Estimates for ideal, clean interfaces

Task: estimate the ML-r²SCAN+rVV10 result for body-centered cubic Mo(110) on an orthorhombic Rb2Se3(010) substrate (remark: this method failed a lab check: work of separation).
Answer: work of separation (WoS) 2.17 J/m^2

Task: estimate the ML-r²SCAN+rVV10 result for monoclinic TaS3(10-1) on a WC-type ZrTe(11-20) substrate.
Answer: work of separation (WoS) 0.71 J/m^2

Task: estimate the ML-r²SCAN+rVV10 result for cubic Laves phase HfMo2(111) on a hexagonal Ti2AlC(0001) substrate.
Answer: work of separation (WoS) 5.47 J/m^2

Task: estimate the ML-r²SCAN+rVV10 result for the Al(111)/SiO2(111) (α-cristobalite type) interface (remark: this method failed a lab check: a work of adhesion's change between two substrates).
Answer: interfacial cleavage energy 0.82 J/m^2

Q: What does ML-r²SCAN+rVV10 give for orthorhombic WTe2(001) on a hexagonal Nb2GaC(10-10) substrate?
A: The work of separation (WoS) is 0.86 J/m^2.

Q: What does ML-r²SCAN+rVV10 give for monazite-type LaVO4(001) on a tetragonal CuInS2(101) substrate?
A: The work of separation (WoS) is 0.6 J/m^2.

Task: estimate the ML-r²SCAN+rVV10 result for cubic LaRu2(110) on a tetragonal Bi2OS2(001) substrate (remark: this method failed a lab check: work of separation).
Answer: work of separation (WoS) 2.25 J/m^2

Task: estimate the ML-r²SCAN+rVV10 result for Pnnm FeAs2(010) on C2/c CaAl4O7(100).
Answer: work of separation (WoS) 0.77 J/m^2

Task: estimate the ML-r²SCAN+rVV10 result for CsCl-type TiRe(110) on a tetragonal Cu2HgSiTe4(110) substrate (remark: this method failed a lab check: work of separation).
Answer: work of separation (WoS) 2.37 J/m^2

Task: estimate the ML-r²SCAN+rVV10 result for orthorhombic Cu2SnTe3(010) on a tetragonal W2B(211) substrate.
Answer: work of separation (WoS) 2.22 J/m^2

Task: estimate the ML-r²SCAN+rVV10 result for trigonal Ti2O(01-11) on an orthorhombic InPO4(011) substrate (remark: this method failed a lab check: work of separation).
Answer: work of separation (WoS) 2.57 J/m^2

Q: What does ML-r²SCAN+rVV10 give for cubic Nb3Ge(111) on a trigonal MgCl2(0001) substrate (remark: this method failed a lab check: work of separation)?
A: The work of separation (WoS) is 0.46 J/m^2.

Task: estimate the ML-r²SCAN+rVV10 result for cubic LaN(100) on a kesterite-type Cu2ZnSnS4(100) substrate.
Answer: work of separation (WoS) 1.05 J/m^2

Task: estimate the ML-r²SCAN+rVV10 result for I4/mcm TiSb2(101) on Pm-3m LuMg(110).
Answer: work of separation (WoS) 2.27 J/m^2

Task: estimate the ML-r²SCAN+rVV10 result for tetragonal CsN3(110) on a trigonal SnSe2(0001) substrate.
Answer: work of separation (WoS) 0.15 J/m^2

Task: estimate the ML-r²SCAN+rVV10 result for tetragonal TiAl(001) on an orthorhombic PtGe(001) substrate.
Answer: work of separation (WoS) 3.85 J/m^2

Task: estimate the ML-r²SCAN+rVV10 result for hexagonal Co(0001) on a trigonal Ta2C(0001) substrate.
Answer: work of separation (WoS) 5.34 J/m^2

Q: What does ML-r²SCAN+rVV10 give for L12 Ni3Si(100) on a cubic perovskite RbCaF3(110) substrate (remark: this method failed a lab check: work of separation)?
A: The work of separation (WoS) is 0.83 J/m^2.

Task: estimate the ML-r²SCAN+rVV10 result for cubic Nb3Ge(110) on an orthorhombic Sr2SnS4(100) substrate (remark: this method failed a lab check: work of separation).
Answer: work of separation (WoS) 2.57 J/m^2

Q: What does ML-r²SCAN+rVV10 give for monoclinic Ni3Sn4(001) on a hexagonal TaSi2(0001) substrate?
A: The work of separation (WoS) is 2.78 J/m^2.

Q: What does ML-r²SCAN+rVV10 give for tetragonal TeO2(101) on a trigonal Li2ZrF6(10-10) substrate?
A: The work of separation (WoS) is 0.44 J/m^2.

Q: What does ML-r²SCAN+rVV10 give for D8m V5Si3(110) on a tetragonal Ta4N5(001) substrate?
A: The work of separation (WoS) is 3.34 J/m^2.

Task: estimate the ML-r²SCAN+rVV10 result for monoclinic Pt3Si(11-1) on a CrSi2-type NbGe2(10-10) substrate.
Answer: work of separation (WoS) 3.27 J/m^2

Q: What does ML-r²SCAN+rVV10 give for face-centered cubic Au(111) on a cubic AuZn(110) substrate?
A: The work of separation (WoS) is 2.38 J/m^2.

Task: estimate the ML-r²SCAN+rVV10 result for trigonal Ta2C(0001) on a D019 Ti3Al(20-21) substrate.
Answer: work of separation (WoS) 4.86 J/m^2

Q: What does ML-r²SCAN+rVV10 give for orthorhombic SrSn(001) on a hexagonal LiO(10-10) substrate (remark: this method failed a lab check: work of separation)?
A: The work of separation (WoS) is 0.7 J/m^2.

Q: What does ML-r²SCAN+rVV10 give for the Al(111)/GeO2(100) (rutile type) interface (remark: this method failed a lab check: a work of adhesion's change between two substrates)?
A: The interfacial cleavage energy is 1.49 J/m^2.

Q: What does ML-r²SCAN+rVV10 give for CuAu-I-type MnPt(110) on a ReO3-type ScF3(110) substrate (remark: this method failed a lab check: work of separation)?
A: The work of separation (WoS) is 0.76 J/m^2.

Q: What does ML-r²SCAN+rVV10 give for P42/mnm RuO2(100) on Fd-3m YIr2(110)?
A: The work of separation (WoS) is 3.31 J/m^2.

Task: estimate the ML-r²SCAN+rVV10 result for orthorhombic InGaN2(010) [wurtzite (10-10)] on a cubic LiBr(100) substrate.
Answer: work of separation (WoS) 0.75 J/m^2

Q: What does ML-r²SCAN+rVV10 give for trigonal Sc2C(0001) on a tetragonal NbRu(110) substrate?
A: The work of separation (WoS) is 3.46 J/m^2.

Task: estimate the ML-r²SCAN+rVV10 result for α-Tl(0001) on a hexagonal BaAgSb(0001) substrate (remark: this method failed a lab check: work of separation).
Answer: work of separation (WoS) 0.89 J/m^2